Machine-learning estimates, not calculations

| Crystal | Method | W_sep [J/m²] |
|---|---|---|
| C2/m MnPS3(001) on Fm-3m SrS(100) | ML-r2SCAN+rVV10 | 0.32 |
| Fm-3m NiSi2(110) on P-31m Ta2N(0001) | ML-r2SCAN+rVV10 | 4.4 |